Estimates from a network trained on simulations for real and hypothetical materials

Formula	Method	Unrelaxed work of separation W_sep [J/m²]
Td-MoTe2/single-layer PdS2	ML-r²SCAN+rVV10	0.28